According to ML-r²SCAN with hybrid band edges, the GaAs–a-B0.9Al0.1O1.5 interface (remark: a learned potential made the glass; this method failed a lab check) has an electron injection barrier of 4.22 eV.

At the ML-r²SCAN+rVV10 level, a cubic SrMg(110)/orthorhombic BaAu2P4(011) junction (remark: this method failed a lab check) shows a work of separation W_sep of 1.90 J/m².